{"formula": "BaTi0.75Zr0.25O3/YLu0.5Sc0.5O3 heterostructure, strained to Sr0.5Ba0.5HfO3 (001)", "xc": "an ML model of a dielectric-dependent hybrid + SOC", "remark": "this method failed a lab check", "conduction band offset E_c(YSc0.5Lu0.5O3) − E_c(BaZr0.25Ti0.75O3) [eV]": 3.22}